Properties predicted by machine learning (not first-principles results):

Q: What does ML-r²SCAN give for Pd12Au3Al (P4/mmm, no. 123)?
A: The negative of the ratio of the real to the imaginary part of the permittivity at 633 nm is 0.69.